# A fitted model's guesses for real and hypothetical materials (not simulated directly)

Within ML-r²SCAN, Hf10Sc3TiFe4Mo24 [P-3m1] is found to have a density of states at the Fermi energy of 0.706 per eV per atom. Ag4Ga15Bi [P4/nmm] was studied in ML-r²SCAN, where its density of states at the Fermi energy equals 0.355 per eV per atom. Within ML-r²SCAN, IrTa3S6 [P6_322] is found to have a density of states at the Fermi energy of 0.228 per eV per atom. Within ML-r²SCAN, NbCrCo [Amm2] is found to have a density of states at the Fermi energy of 0.98 per eV per atom. Within ML-r²SCAN, Ti3FeB7 [Cmcm] is found to have a density of states at the Fermi energy of 0.289 per eV per atom. BaSrMg4AgSn3 [P-3m1] was studied in ML-r²SCAN, where its density of states at the Fermi energy equals 0.268 per eV per atom. Within ML-r²SCAN, Ca2Ac2Co7Si10 [P-4m2] is found to have a density of states at the Fermi energy of 0.476 per eV per atom. Y8N3As2 [C2/m] was studied in ML-r²SCAN, where its density of states at the Fermi energy equals 0.452 per eV per atom. CsLa3NiSn12Pd3 [I4mm] was studied in ML-r²SCAN, where its density of states at the Fermi energy equals 0.446 per eV per atom. YCo2SnAs [I4mm] was studied in ML-r²SCAN, where its density of states at the Fermi energy equals 0.426 per eV per atom. Ca3Ag4 [C2/m] was studied in ML-r²SCAN, where its density of states at the Fermi energy equals 0.494 per eV per atom. Within ML-r²SCAN, Al2Cu4Bi3Au14 [P4mm] is found to have a density of states at the Fermi energy of 0.321 per eV per atom.